Estimated by a model fitted to DFT

estimated r2SCAN+rVV10 predicts that a ScAl3(110)/TlBiS2(10-14) stack (remark: this method failed a lab check: work of separation) has a work of interfacial separation of 1.67 J m⁻². estimated r2SCAN+rVV10 predicts that a ZrN(100)/CrB(010) stack has a work of interfacial separation of 2.93 J m⁻².